Surrogate-model predictions

With estimated HSE06, we obtain for Li on the Hf sublattice with Br at a site normally held by O as its nearest neighbour in monoclinic HfO2 (remark: shallow levels aren't counted) a position of the +2/0 level above the VBM of 1.03 eV.
With ML-predicted HSE06, we obtain for a complex of the Zn_Si substitutional defect and B substituting for Si at nearest-neighbour separation in SiGe, ordered as zinc blende (the real alloy is random) (remark: shallow levels aren't counted) a -2/-3 charge-state transition energy above the VBM of 0.74 eV.
Calculations on the La_Zr substitutional defect as a nearest neighbour of the Cu_Zr substitutional defect in Hf0.5Zr0.5O2 in hafnia's polar orthorhombic form, with Hf and Zr in alternate (001) planes with ML-estimated HSE06 (remark: shallow levels aren't counted) yield a location of ε(0/-1) above the valence band edge of 0.97 eV.
With surrogate HSE06, we obtain for interstitial Cu in the first coordination shell of Ti at a site normally held by Si in 4H-SiC (remark: shallow levels aren't counted) a transition level for 0/-1 relative to the VBM of 2.67 eV.
Calculations on Cl in place of one S atom next to S at a Mo site in 2H-MoS2 in P63/mmc with surrogate HSE06 (remark: shallow levels aren't counted) yield a transition level above valence band (0/-1) of 0.79 eV.
Calculations on the K_Al-Si_O pair in theta-Al2O3 with ML-predicted HSE06 (remark: shallow levels aren't counted) yield a +4/+3 charge-state transition energy above the VBM of 1.75 eV.
Calculations on Be on C's site next to Sb on C's site in diamond with ML-estimated HSE06 (remark: shallow levels aren't counted) yield a E(0/-1) − E_VBM of 2.79 eV.
With estimated HSE06, we obtain for Mo on Ga's site next to Sb on Ga's site in wurtzite GaN (remark: shallow levels aren't counted) a transition level above valence band (+4/+3) of 0.63 eV.
With ML-HSE06, we obtain for Zn on Ge's site next to interstitial Na in alpha-quartz GeO2 in P3121 (remark: shallow levels aren't counted) a +1/0 charge-state transition energy above the VBM of 1.27 eV.
With surrogate HSE06, we obtain for Sn at a Mg site paired with the O vacancy in MgO in Fm-3m (remark: shallow levels aren't counted) a ε(-1/-2) referenced to the valence band edge of 6.41 eV.
With surrogate HSE06, we obtain for Ca replacing a La atom paired with a Ge atom occupying a La site in hexagonal La2O3 in P-3m1 (remark: shallow levels aren't counted) a -2/-4 ionization level above the VBM of 4.6 eV.
Calculations on the V_N-K_i pair in wurtzite AlN with ML-predicted HSE06 (remark: shallow levels aren't counted) yield a ε(+1/0) above the valence band maximum of 3.68 eV.
With ML-estimated HSE06, we obtain for the B_Si-Ga_Si complex in β-Si3N4 (remark: shallow levels aren't counted) an energy of the -1/-2 transition above the valence band top of 1.65 eV.
With ML-estimated HSE06, we obtain for an iron atom at an interstitial site beside rhenium at a gallium site in β-Ga2O3 (remark: shallow levels aren't counted) a ε(+4/+3) above the valence band maximum of 1.5 eV.
Calculations on substitutional Mn on the Zn site and Nb at a site normally held by Zn on neighbouring sites in zinc-blende ZnTe with ML-estimated HSE06 (remark: shallow levels aren't counted) yield a transition level above valence band (0/-1) of 1.61 eV.
Calculations on C replacing an O atom next to substitutional Zr on the Y sublattice in bixbyite Y2O3 with surrogate HSE06 (remark: shallow levels aren't counted) yield a transition level above valence band (+2/+1) of 2.83 eV.
Calculations on the S_O-Sr_Sn pair in litharge-type SnO with ML-HSE06 (remark: shallow levels aren't counted) yield a +1/0 level relative to the VBM of 0.19 eV.
With ML-estimated HSE06, we obtain for Te on Se's site next to a vacancy of Se in 2H-WSe2 in P63/mmc (remark: shallow levels aren't counted) a transition level for 0/-1 relative to the VBM of 1.08 eV.